Surrogate-model predictions

At the ML-estimated HSE06 level, the Mo_Hf-H_i complex in polar orthorhombic HfO2 shows a binding energy for all-neutral constituents of 1.41 eV.